Estimates, from a fitted model

Columns: ML-estimated room-temperature thermal conductivity [W/(m K)]; ML-estimated highest phonon frequency ω_max [cm⁻¹]; ML-estimated formation energy [eV/atom]; ML-estimated Young's modulus [GPa]
TmSbPd | 3.0 174 -1.2 121
Ni3AsS4 | 5.0 392 -0.45 107
germanium monoxide (GeO) | 6.4 571 -1.4 74
GaNaSe2 | 1.6 262 -1.0 36.8
Cu3NbS1.04Se2.96 | 2.6 394 -0.61 62
LiCrCO5 | 2.8 1573 -1.8 55
Ca2.958Mn0.003Fe0.099Al1.94Si3O11.95S0.05 | 6.4 991 -3.4 256
SnMnSe3 (R-3) | 1.7 242 -0.59 46.0
InCu0.96Te1.96S0.04 | 3.3 216 -0.34 52
ZnMn2S3 | 3.3 330 -1.0 64
Zn3CrTe2O4 | 3.6 652 -1.4 69
ZrScAs | 14 263 -1.2 151
NaTbTe2O8 | 2.4 795 -1.9 114
Cu3InS4 | 9 331 -0.45 61
Sr2TeO4 | 1.6 700 -2.5 68
CuCr1.7Sn0.3S4 | 1.9 388 -0.77 93